Estimated by a model fitted to DFT

β-W(111)/Rb2PtS2(011) by ML-r2SCAN+rVV10 (remark: this method failed a lab check: work of separation) → interface separation energy 1.53 J/m²
Ca(001) in contact with C-ended W2C(110) by ML-r2SCAN+rVV10 (remark: this method has passed no lab check, and failed one on pairs that react) → work of interfacial separation per unit area 2.65 J/m²
Zr(0001)/Ta2B(001) by ML-r2SCAN+rVV10 → interface separation energy 4.51 J/m²
K(110) on SnO2(101) (rutile structure) by ML-r2SCAN+rVV10 (remark: this method failed a lab check: a work of adhesion's change between two substrates) → work of interfacial separation per unit area 1.76 J/m²
Nb5Te4(100)/Pt(111) by ML-r2SCAN+rVV10 → interface separation energy 2.2 J/m²
HfN(100)/Be(10-10) by ML-r2SCAN+rVV10 → interface separation energy 2.54 J/m²
TiAl3(001)/TiNb3O6(10-11) by ML-r2SCAN+rVV10 (remark: this method failed a lab check: work of separation) → interface separation energy 1.93 J/m²
CuTe(001)/SnSe(100) (Pnma) by ML-r2SCAN+rVV10 (remark: this method failed a lab check: work of separation) → interface separation energy 0.35 J/m²
TaSe3(001)/LuPd(110) by ML-r2SCAN+rVV10 → interface separation energy 2.05 J/m²
YH2(110)/ZnGeN2(010) by ML-r2SCAN+rVV10 (remark: this method failed a lab check: work of separation) → interface separation energy 2.09 J/m²
TaAs(001)/Hf(10-10) by ML-r2SCAN+rVV10 → interface separation energy 4.43 J/m²
Pa-3 PtAs2(110) on Fd-3m MgAl2O4(110) by ML-r2SCAN+rVV10 → interface separation energy 1.15 J/m²
MoP2(111)/Y3Ge4(001) by ML-r2SCAN+rVV10 → interface separation energy 2.13 J/m²
P63/mmc Pt2B(0001) on Amm2 BaTiO3(010) by ML-r2SCAN+rVV10 (remark: this method failed a lab check: work of separation) → interface separation energy 1.29 J/m²
P-6m2 WC(10-10) on P63/mmc Cd(0001) by ML-r2SCAN+rVV10 → interface separation energy 1.38 J/m²
cubic TaN(100)/Pt(100) by ML-r2SCAN+rVV10 → interface separation energy 4.43 J/m²